According to ML-r²SCAN+rVV10, Tl3LaY2Se6 (space group C2/m) (remark: without LO-TO splitting) has a highest zone-center phonon frequency of 191 cm⁻¹. According to ML-r2SCAN, YScIrZn6 (space group P-31c, No. 163) (remark: without LO-TO splitting) has a highest zone-center phonon frequency of 249 cm⁻¹. At the ML-r²SCAN+rVV10 level, Cs4In2S5 (space group P-1, No. 2) (remark: without LO-TO splitting) shows a highest zone-center phonon frequency of 354 cm⁻¹. At the ML-PBE0 level, LuMnF5 (space group C2/c) (remark: without LO-TO splitting) shows a highest zone-center phonon frequency of 545 cm⁻¹. At the ML-r²SCAN+rVV10 level, CsLaCdGa2S6 (space group P-1, No. 2) (remark: without LO-TO splitting) shows a highest zone-center phonon frequency of 390 cm⁻¹. According to ML-r²SCAN+rVV10, Rb6HfCd2Br4Cl10 (space group I4/mmm, No. 139) (remark: without LO-TO splitting) has a highest zone-center phonon frequency of 313 cm⁻¹. At the ML-r2SCAN level, Fr6Ca3Se4F22 (space group R-3m, No. 166) (remark: without LO-TO splitting) shows a highest zone-center phonon frequency of 574 cm⁻¹. According to ML-r²SCAN+rVV10, PaOCl3 (space group C2/m) (remark: without LO-TO splitting) has a highest zone-center phonon frequency of 614 cm⁻¹. According to ML-HSEsol, NaAsTe2 (space group P-4n2) (remark: without LO-TO splitting) has a highest zone-center phonon frequency of 212 cm⁻¹. According to ML-r2SCAN, Tl2ZnSnAs6Se13 (space group Pbam) (remark: without LO-TO splitting) has a highest zone-center phonon frequency of 286 cm⁻¹. According to ML-r2SCAN, GdCuIn3 (space group I4mm) (remark: without LO-TO splitting) has a highest zone-center phonon frequency of 202 cm⁻¹. At the ML-r²SCANh level, CeAg2Hf2NbO9 (space group Fmmm, No. 69) (remark: without LO-TO splitting) shows a highest zone-center phonon frequency of 839 cm⁻¹. According to ML-HSE06, CsTl4FeCr4Ge5O20 (space group P-4, No. 81) (remark: without LO-TO splitting) has a highest zone-center phonon frequency of 890 cm⁻¹. According to ML-r2SCAN, PbMg2O4 (space group Cmcm) (remark: without LO-TO splitting) has a highest zone-center phonon frequency of 631 cm⁻¹. At the ML-r2SCAN level, CaNi2O6 (space group P-31m) (remark: without LO-TO splitting) shows a highest zone-center phonon frequency of 708 cm⁻¹. At the ML-r2SCAN level, Mn3GeP4 (space group Cm, No. 8) (remark: without LO-TO splitting) shows a highest zone-center phonon frequency of 392 cm⁻¹.